Estimates from a network trained on simulations for known or invented materials:

We ran ML-DFT-r2SCAN on crystalline Ti3Mo on top of a-Al2O3 (remark: a learned potential made the glass) and found that its unrelaxed work of separation is 4.06 J/m².
We ran ML-DFT-r2SCAN on crystalline iron mononitride on top of a-HfO2 (remark: a learned potential made the glass) and found that its unrelaxed work of separation is 1.87 J/m².
When crystalline Hf3Tl on top of a-Al2O3, with 7 O/nm² at the interface is calculated with ML-DFT-r2SCAN (remark: a learned potential made the glass), the unrelaxed work of separation is 2.70 J/m².
We ran ML-DFT-r2SCAN on crystalline WNiN2 on top of a-HfO2 (remark: a learned potential made the glass) and found that its unrelaxed work of separation is 2.05 J/m².
We ran ML-DFT-r2SCAN on Cu3Ga on top of a-Al2O3 (remark: a learned potential made the glass) and found that its unrelaxed work of separation is 0.82 J/m².
We ran ML-DFT-r2SCAN on TcNb on top of a-HfO2, with 2 O/nm² at the interface (remark: a learned potential made the glass) and found that its unrelaxed work of separation is 3.11 J/m².
When Zn3Co on top of a-Al2O3 is calculated with ML-DFT-r2SCAN (remark: a learned potential made the glass), the unrelaxed work of separation is 0.77 J/m².
When Ta3Nb on top of a-SiO2 is calculated with ML-DFT-r2SCAN (remark: a learned potential made the glass), the unrelaxed work of separation is 2.57 J/m².
When crystalline Zr3PtC4 on top of a-Al2O3 is calculated with ML-DFT-r2SCAN (remark: a learned potential made the glass), the unrelaxed work of separation is 1.68 J/m².
When Ta3La on top of a-HfSiO4, with 2 O/nm² at the interface is calculated with ML-DFT-r2SCAN (remark: a learned potential made the glass), the unrelaxed work of separation is 2.09 J/m².
When Cr3Ca on top of a-Al2O3 is calculated with ML-DFT-r2SCAN (remark: a learned potential made the glass), the unrelaxed work of separation is 2.43 J/m².
We ran ML-DFT-r2SCAN on Pb3Ag on top of a-ZrO2 (remark: a learned potential made the glass) and found that its unrelaxed work of separation is 0.23 J/m².
When Lu3Ti on amorphous ZrO2 with 4.5 O/nm² between them is calculated with ML-DFT-r2SCAN (remark: a learned potential made the glass), the unrelaxed work of separation is 4.73 J/m².
When crystalline titanium on top of a-ZrO2, with 2 O/nm² at the interface is calculated with ML-DFT-r2SCAN (remark: a learned potential made the glass), the unrelaxed work of separation is 4.97 J/m².
We ran ML-DFT-r2SCAN on crystalline AuMo on top of a-HfO2 (remark: a learned potential made the glass) and found that its unrelaxed work of separation is 1.91 J/m².
We ran ML-DFT-r2SCAN on crystalline HfTiC2 on amorphous ZrO2 (remark: a learned potential made the glass) and found that its unrelaxed work of separation is 2.05 J/m².
When Ta3Tl on top of a-Al2O3, with 4.5 O/nm² at the interface is calculated with ML-DFT-r2SCAN (remark: a learned potential made the glass), the unrelaxed work of separation is 2.04 J/m².
When Y3Si on top of a-HfO2 is calculated with ML-DFT-r2SCAN (remark: a learned potential made the glass), the unrelaxed work of separation is 3.71 J/m².
We ran ML-DFT-r2SCAN on PdTi on top of a-ZrO2 (remark: a learned potential made the glass) and found that its unrelaxed work of separation is 3.31 J/m².
We ran ML-DFT-r2SCAN on Pb3Zn on amorphous HfO2 with 7 O/nm² between them (remark: a learned potential made the glass) and found that its unrelaxed work of separation is 2.93 J/m².
When crystalline W3Pt on top of a-ZrO2, with 2 O/nm² at the interface is calculated with ML-DFT-r2SCAN (remark: a learned potential made the glass), the unrelaxed work of separation is 3.39 J/m².
When crystalline cadmium on top of a-ZrO2, with 4.5 O/nm² at the interface is calculated with ML-DFT-r2SCAN (remark: a learned potential made the glass), the unrelaxed work of separation is 3.02 J/m².
We ran ML-DFT-r2SCAN on TcZr on amorphous HfO2 (remark: a learned potential made the glass) and found that its unrelaxed work of separation is 3.34 J/m².
We ran ML-DFT-r2SCAN on MoIr on top of a-SiO2 (remark: a learned potential made the glass) and found that its unrelaxed work of separation is 1.36 J/m².
When crystalline CdLu on amorphous SiO2 is calculated with ML-DFT-r2SCAN (remark: a learned potential made the glass), the unrelaxed work of separation is 2.42 J/m².
When crystalline Mo3TaC4 on top of a-Al2O3, with 7 O/nm² at the interface is calculated with ML-DFT-r2SCAN (remark: a learned potential made the glass), the unrelaxed work of separation is 1.79 J/m².
When Be3Zr on top of a-HfO2 is calculated with ML-DFT-r2SCAN (remark: a learned potential made the glass), the unrelaxed work of separation is 3.42 J/m².
We ran ML-DFT-r2SCAN on MoAg on top of a-ZrO2, with 4.5 O/nm² at the interface (remark: a learned potential made the glass) and found that its unrelaxed work of separation is 2.40 J/m².
When SrZr on top of a-ZrO2 is calculated with ML-DFT-r2SCAN (remark: a learned potential made the glass), the unrelaxed work of separation is 3.15 J/m².
We ran ML-DFT-r2SCAN on Ag3Sr on amorphous Al2O3 (remark: a learned potential made the glass) and found that its unrelaxed work of separation is 1.55 J/m².
We ran ML-DFT-r2SCAN on Mg3La on top of a-Al2O3 (remark: a learned potential made the glass) and found that its unrelaxed work of separation is 2.00 J/m².
When CdIn on top of a-ZrO2 is calculated with ML-DFT-r2SCAN (remark: a learned potential made the glass), the unrelaxed work of separation is 0.47 J/m².